Within ML-r²SCAN+rVV10 with HSE06 band edges, the single-layer HfSe2/PtTe2 interface (remark: this method failed a lab check) is found to have an electron barrier of 0.22 eV.

Within ML-DFT (r2SCAN), Ta4Ti7O24 (Pmmm, orthorhombic) is found to have an electronic permittivity by r2SCAN of 6.09.

Within ML-DFT (r2SCAN), Zr19.8Bi9.7Al6.5O64 glass (remark: a learned potential made the glass) is found to have a static dielectric constant of 22.3.

Within ML-DFT (r2SCAN), LaHf (P4/nmm, tetragonal) is found to have a bulk modulus of 44.3 GPa.

Within ML-r²SCAN+rVV10, tetragonal AgAlTe2 (110)/monoclinic HfZrO4 (001) [ferroelectric hafnia (100)], fit 2 (remark: this method failed a lab check) is found to have a work of separation of 0.75 J/m².

Within ML-HSE06+SOC, CdS0.9375Te0.0625/Hg0.3125Zn0.3125Mg0.375Se on GaP0.9375Sb0.0625(001) (remark: this method failed a lab check) is found to have an electron barrier from the first layer into the second of 0.16 eV.

Zr2ReAgO8 (C2/m, monoclinic) was studied in ML-hybrid DFT (HSE06) (remark: without LO-TO splitting), where its top optical phonon equals 924 cm⁻¹.

LuSiO2N (C2/c, monoclinic) was studied in ML-DFT (r2SCAN), where its shear modulus equals 80 GPa.